Estimates, from a fitted model

For each compound: ML-estimated band gap [eV]; ML-estimated formation enthalpy [eV per atom]; ML-estimated melting point [K]; ML-estimated volume modulus [gigapascals]; ML-estimated mean atomic volume [Å³]
YFeO4: 1.07 -2.40 1600 154 11.46
K4PbI6: 3.23 -1.35 770 11.3 42.7
Sr2CoBr4Cl2: 3.30 -1.98 880 25.9 27.9
Sc2CoNiSb2: 0.23 -0.84 1500 103 18.52
Al(ClO3)3: 7.41 -0.54 440 22.2 14.04
Cs3Tb1.56Sb0.44Br9: 3.46 -1.98 1100 13.8 37.4
MnCaZnMoO6: 2.08 -2.32 1500 118 11.95
EuBi0.9Ru0.1W2O9: 3.47 -2.41 1500 97 13.78
Cs2SnBr2.33Cl3.67: 3.83 -1.68 780 10.5 32.8
NbPb2Cl2O2: 1.50 -1.66 970 48.2 20.7
PbBa(O2)2 [C2]: 2.30 -1.61 1300 82 15.80
Sr3S9Bi4: 1.08 -1.10 1300 45.1 26.0
Cd2BiV0.4As0.6O6: 2.93 -1.55 1200 84 14.18
In0.75Al0.25SnAsSe: 0.81 -0.40 980 38.4 26.9
K0.94Rb0.06CoH3C3O6: 3.64 -1.14 650 27.3 12.59
AlAs0.03Sb0.97: 1.63 -0.26 1300 57 28.8
Rb0.25Li0.75SbTe2 [Fm-3m]: 0.31 -0.53 870 25.6 30.3
SrFe2ZnO5: 1.85 -2.08 1600 136 11.90
Ba0.1Sr0.9PbO3 [Pnma]: 1.81 -1.98 1700 124 14.68
CeMg2ZnPN5: 2.84 -1.15 1900 141 12.08
Sr3Ta6Ge4O26: 4.25 -2.82 1800 83 13.75
K0.08Cs0.92NbAl2O6: 4.45 -3.06 1700 83 14.63
Na2Mg3Ge2S8: 3.33 -1.20 1100 37.2 21.9
Sn0.28Ge0.72S: 1.42 -0.41 860 36.8 21.9